# Machine-learning estimates

* La-Pd-In compound LaPd2In4 [P42/mnm, #136]: ML-r2SCAN ε″ (interband, 1.25 eV) 34.0
* Sc3PdPt2 [P-3m1]: ML-r2SCAN ε″ (interband, 1.25 eV) 9.0
* Mg-Sn-Mn compound Mg2SnMn [P4/mmm, #123]: ML-r2SCAN ε″ (interband, 1.25 eV) 29.8
* Sr2RhPtN [P4/mmm]: ML-r2SCAN ε″ (interband, 1.25 eV) 18.9
* LaMg2GaGe (lanthanum magnesium gallium germanide) [P4/nmm, #129]: ML-r2SCAN ε″ (interband, 1.25 eV) 22.3
* Ti-Fe-Cd compound Ti2FeCd2 [I4/mmm, #139]: ML-r2SCAN ε″ (interband, 1.25 eV) 32.4
* LaP5 (lanthanum phosphide) [Immm, #71]: ML-r2SCAN ε″ (interband, 1.25 eV) 4.03
* Au-Bi compound AuBi2 [Pmmn, #59]: ML-r2SCAN+rVV10 ε″ (interband, 1.25 eV) 42.8